Rough figures, taken from calculations and perturbed at random.

According to approximate r²SCAN+rVV10 with HSE06 band edges, the conduction band offset E_c(PtSeS) − E_c(WSeS) for PtSeS on WSeS equals about -0.83 eV.
In the case of monolayer LaOCl stacked on monolayer BiOBr, the conduction band offset E_c(LaOCl) − E_c(BiOBr) from approximate r²SCAN+rVV10 with HSE06 band edges is about 2.16 eV.
We consider monolayer HfSeS stacked on monolayer WSeS, for which the approximate r²SCAN+rVV10 with HSE06 band edges conduction band offset E_c(HfSeS) − E_c(WSeS) is about -0.7 eV.
Our approximate r²SCAN+rVV10 with HSE06 band edges estimate of the conduction band offset E_c(GeH) − E_c(PbI2) for monolayer GeH stacked on monolayer PbI2 is 1.01 eV.
The value we adopt for the approximate r²SCAN+rVV10 with HSE06 band edges conduction band offset E_c(GeBi2Te4) − E_c(Bi2Te2Se) of GeBi2Te4 on Bi2Te2Se is -0.1 eV.
What does approximate r²SCAN+rVV10 with HSE06 band edges give for the conduction band offset E_c(BN) − E_c(Bi2Te3) of monolayer BN stacked on monolayer Bi2Te3? about 4.00 eV.
The approximate r²SCAN+rVV10 with HSE06 band edges functional places the conduction band offset E_c(WSe2) − E_c(WSi2N4) for WSe2 on WSi2N4 at -0.70 eV.
At the approximate r²SCAN+rVV10 with HSE06 band edges level, the conduction band offset E_c(WSi2N4) − E_c(PtS2) for monolayer WSi2N4 stacked on monolayer PtS2 is about 1.28 eV.
For the conduction band offset E_c(CdCl2) − E_c(MoSTe) for CdCl2 on MoSTe, the approximate r²SCAN+rVV10 with HSE06 band edges value is about -0.25 eV.
Within approximate r²SCAN+rVV10 with HSE06 band edges, the conduction band offset E_c(Mo0.25W0.75S2) − E_c(WS2) for monolayer Mo0.25W0.75S2 stacked on monolayer WS2 comes to -0.09 eV.
Approximate r²SCAN+rVV10 with HSE06 band edges conduction band offset E_c(MoS2) − E_c(GaS) for monolayer MoS2 stacked on monolayer GaS: about -1.19 eV.
Estimated conduction band offset E_c(ZrSSe) − E_c(WSi2N4) for monolayer ZrSSe stacked on monolayer WSi2N4 (approximate r²SCAN+rVV10 with HSE06 band edges): -1.8 eV.
Method: approximate r²SCAN+rVV10 with HSE06 band edges; property: conduction band offset E_c(InOBr) − E_c(CH); structure: monolayer InOBr stacked on monolayer CH; value: about -3.43 eV.
The entry for monolayer LaOCl stacked on monolayer BiClTe records the approximate r²SCAN+rVV10 with HSE06 band edges conduction band offset E_c(LaOCl) − E_c(BiClTe) as 2.67 eV.
